{"compound": "Ag3Sc", "space_group": "C2/m", "method": "ML-r²SCAN", "heat of formation [eV per atom]": -0.18}
{"compound": "InP/Zn0.8125Mg0.1875S0.25Te0.75 interface (substrate: InP(001))", "method": "ML-HSE06 + spin-orbit coupling", "remark": "this method failed a lab check", "band offset CBM(Zn0.8125Mg0.1875S0.25Te0.75) − CBM(InP) [eV]": 0.74}
{"compound": "Ga0.64Te0.18Al0.18O1.59 glass", "method": "ML-r2SCAN+rVV10", "remark": "a learned potential made the glass", "per-atom formation energy [eV per atom]": -2.08}
{"compound": "Si0.68Y0.32O1.84 glass", "method": "an ML model of a learned potential", "density [g/cm^3]": 3.17}
{"compound": "Fe8O9(OH)6", "space_group": "P-31m, no. 162", "system": "300 K", "method": "ML-r²SCAN", "monoisotopic lattice thermal conductivity [W m-1 K-1]": 8.6}
{"compound": "K2BaMo2O8", "space_group": "R-3m, no. 166", "method": "ML-r²SCAN", "average electron effective mass [m_0]": 3.6}
{"compound": "Mg0.0625Cd0.0625Zn0.875O/In0.125Al0.875N interface (substrate: GaN(0001))", "method": "ML-HSE06 + spin-orbit coupling", "remark": "this method failed a lab check", "band offset VBM(Mg0.0625Cd0.0625Zn0.875O) − VBM(In0.125Al0.875N) [eV]": 0.51}
{"compound": "NpHf2O2N3", "space_group": "Cmcm", "system": "(100) surface", "method": "ML-r²SCAN", "surface energy per unit area [J m-2]": 1.21}